# Surrogate-model predictions for real and hypothetical materials

Calculations on the (100) face of BiAl2Se4 [P4/nnc] with ML-r2SCAN+rVV10 yield an ionization potential (IP) of 6.29 eV.
Calculations on LiPd(10-10) on germanium selenide (100) with ML-r2SCAN+rVV10 with HSE06 band edges (remark: this method failed a lab check) yield an electron barrier height of 0.56 eV.
With ML-r2SCAN+rVV10, we obtain for ruthenium(0001) on a magnesium fluoride (101) (rutile type) substrate (remark: this method failed a lab check) a work of separation (WoS) of 0.68 J m-2.
With ML-r2SCAN with HSE06 band edges, we obtain for Br on O's site in In3VO7 [R3m] (remark: further charges may be stable) a (0/+) CTL above the VBM of 3.19 eV.
With ML-r2SCAN meta-GGA, we obtain for the (11-20) face of TiNiGe [P3m1] a WF of 4.56 eV.
With ML-r2SCAN+rVV10, we obtain for amorphous La41Hf40Ge19 oxide (remark: a learned potential made the glass) a mass density (ρ) of 7.08 g/cm^3.
With ML-r2SCAN meta-GGA, we obtain for zinc telluride (001) contacted by ZrNi2Ga a specific interface energy γi of 0.38 J m-2.
With ML-r2SCAN+rVV10, we obtain for WGeSe4 [P-6m2] an orientation-averaged linear expansion coefficient α(300 K) of 8.5 ppm/°C.
With ML-r2SCAN+rVV10, we obtain for scandium trialuminide (111) on a dinickel silicide (100) (Co2Si type) substrate (remark: this method failed a lab check) a work of separation (WoS) of 3.25 J m-2.
With ML-r2SCAN+rVV10, we obtain for amorphous Ge35In17Te48 (remark: a learned potential made the glass) a mass density (ρ) of 5.68 g/cm^3.
With ML-r2SCAN+rVV10, we obtain for K3Tl2In3Bi2S10 [C2] a predicted energy band gap of 1.97 eV.
With ML-HSE06 hybrid DFT, we obtain for CsPu2O6 [P-1] an ε∞ of 4.38.
Calculations on AgCd4Ni11 [F-43m] with ML-HSE06 hybrid DFT yield a predicted energy band gap of 0.00 eV.
Calculations on the (10-2) face of C2H7N [P21/c] with ML-r2SCAN+rVV10 yield a surface energy σ of 0.14 J m-2.
With ML-r2SCAN+rVV10, we obtain for the (110) surface of CuInSn2Se5 [Cmc21] a WF of 5.12 eV.
With ML-r2SCAN+U, we obtain for the (02-21) face of BaIr2(RuO4)2 [R-3] (from the bulk band edges) an ionization potential (IP) of 4.78 eV.
With ML-r2SCAN meta-GGA, we obtain for the (211) face of BaAg3 [Pm-3m] a surface energy σ of 0.44 J m-2.
With ML-r2SCAN+rVV10, we obtain for glassy Ga36P22Te42 (remark: a learned potential made the glass) a modulus of elasticity in tension of 37.6 GPa.
With ML-r2SCAN meta-GGA, we obtain for the (231) face of Sr2PbO4 [I4/m] a surface energy σ of 0.79 J m-2.
With ML-r2SCAN meta-GGA, we obtain for Y3ZnBS7 [P-1] an incompressibility of 64 GPa.
With an ML model of a dielectric-dependent hybrid + spin-orbit coupling, we obtain for the barium zirconate/LaGa0.25Sc0.75O3 heterojunction, (001) orientation, at the in-plane lattice constant of GdScO3 (remark: this method failed a lab check) a conduction band offset Ec(LaGa0.25Sc0.75O3) − Ec(BaZrO3) of 1.62 eV.
Calculations on amorphous Ge29Se63Te8 with ML-r2SCAN+D3 (remark: a learned potential made the glass) yield a formation energy of -0.14 eV atom⁻¹.
With ML-r2SCAN with HSE06 band edges, we obtain for Ag vacancy in Ag7PS6 [P213] (remark: further charges may be stable) a (-/0) CTL above the VBM of 0.17 eV.
With ML-r2SCAN with HSE06 band edges, we obtain for N_S in BiAl2S4 [P4/nnc] (under the most favorable growth conditions for the defect) (remark: further charges may be stable) a formation energy (EF = Eg/2) of 1.91 eV.